ML-r2SCAN meta-GGA predicts that a dilute Al solute in Cu (Fm-3m) has a heat of solution from its element of -0.76 eV.
ML-r2SCAN meta-GGA predicts that a dilute Sn solute in face-centered cubic Au has a heat of solution from its element of 0.10 eV.
ML-r2SCAN meta-GGA gives a dilute Cu solute in fcc Sr a heat of solution from its element of 0.94 eV.